Crystal & Symmetry & Case & Functional & Remark & Result \\
\hline
β-Al0.25In0.5Ga1.25O3/β-Al0.75In0.25GaO3 on β-Al1.5Ga0.5O3(010) & - & - & an ML model of a dielectric-dependent hybrid + SOC & this method failed a lab check & electron barrier from the first layer into the second 0.9 eV \\
Ba₃InTe₄Cl(112) surface & I4/mcm & - & ML-DFT-r2SCAN & - & ionization energy 5.2 eV \\
Cs2Sr2PuO6 & C2/m & interstitial O & ML-DFT-HSE06 & further charges may be stable & transition level above valence band (+1/0) 0.6 eV \\
Ga (010)/Sr-terminated orthorhombic perovskite-structured SrZrO₃ (010) & - & - & ML-r2SCAN+rVV10 with HSE06 band edges & - & electron barrier 1.5 eV \\
Fm-3m BaF2(111) on I-42m Cu2HgGeS4(001) & - & - & ML-r2SCAN+rVV10 with HSE06 band edges & - & valence offset (film less substrate) -4.3 eV \\
MgHgSe₂ (magnesium mercury selenide) & P-4m2 & lanthanum-on-mercury substitution, at the allowed chemical potentials that minimize its formation energy & ML-r2SCAN+rVV10 with HSE06 band edges & further charges may be stable & formation energy with Fermi level in mid gap 1.0 eV \\
U₃PbB (uranium lead boride) & Pm-3m & - & ML-DFT-PBEsol & - & estimated band gap 0.0 eV \\
osmium in tungsten at 450 K & - & - & ML-DFT-r2SCAN & - & free energy of segregation to grain boundaries -1.3 eV \\
Ca6Cd4Ge3S7O12 & Pnma & (101) surface & ML-DFT-r2SCAN & - & ionization energy 4.5 eV \\
Ti2MnAl3 & P63/mmc & - & ML-DFT-r2SCAN & - & estimated band gap 0.0 eV \\
HfGeO₄ & P-4m2 & - & ML-DFT-r2SCAN & - & mean lattice thermal conductivity with one isotope of each element at 300 K by the Boltzmann equation in r2SCAN 16 W/(m K) \\
SrZr(PO4)2 & P-1 & Mn on Sr's site & ML-DD-RSH-CAM & further charges may be stable & transition level above valence band (0/-1) 5.9 eV \\
Ba₂ZrTiO₆ (barium zirconium titanium oxide) & Fm-3m & manganese-on-zirconium substitution & ML-DFT-HSE06 & further charges may be stable & transition level above valence band (0/-1) 1.8 eV \\
amorphous Zn52Al48 oxide & - & - & ML-r2SCAN+rVV10 & a learned potential made the glass & Young's modulus 111 GPa \\
Zr-Sn compound ZrSn₂ & Fddd & (131) face & ML-DFT-r2SCAN & - & adsorption energy of F by r2SCAN -2.2 eV \\
CaCuGePO₆ & R3 & - & ML-DFT-HSE06 & - & estimated band gap 2.8 eV \\
Ta₅Si₃ on top of AlGaN₂ (000-1) & - & - & ML-r2SCAN with HSE06 band edges & this method failed a lab check & electron barrier 1.5 eV \\
Cu₂CdGeTe₄ (110)/CaF₂ (111) stack & - & - & ML-r2SCAN+rVV10 & this method failed a lab check & work of separation 0.3 J/m² \\
EuPd₃Ru₄O₁₂ (europium palladium ruthenium oxide) & Im-3 & - & ML-DFT-HSE06 & - & estimated band gap 0.0 eV \\
interface of AlAs with GaSb₀.₆₂₅As₀.₃₇₅ grown on AlAs₀.₈₁₂₅Sb₀.₁₈₇₅(110) & - & - & ML-HSE06 + SOC & this method failed a lab check & hole barrier from the first layer into the second -1.3 eV \\
Ba-Ni-Pd compound Ba₂Ni₂Pd & R-3m & (10-11) face & ML-r2SCAN+rVV10 & - & surface energy 0.7 J/m2 \\
SmMoN2 & P4/nmm & - & ML-DFT-HSE06 & 4f levels left out & estimated band gap 0.0 eV \\
LaGeSi(130) surface & Cmcm & - & ML-DFT-r2SCAN & - & surface energy 0.7 J/m2 \\
YCu₅ (10-10)/monoclinic HfO₂ (11-1) stack & - & - & ML-r2SCAN+rVV10 & this method failed a lab check & work of separation 1.7 J/m² \\